Machine-learning estimates, not calculations

| crystal | functional | remark | ideal work of separation [J/m^2] |
|---|---|---|---|
| chromium aluminum carbide (0001) on a tetragonal zirconia (100) substrate | estimated r2SCAN+rVV10 | this method failed a lab check: work of separation | 1.91 |
| argon (111) on a BaTiSi₃O₉ (0001) substrate | estimated r2SCAN+rVV10 | - | 0.12 |